Predictions of a model fitted to DFT for materials that may not exist.

When Bi2SeS2 (2L) is calculated with ML-r2SCAN+rVV10 (remark: this method failed a lab check), the ideal work of separation is 0.273 J m-2.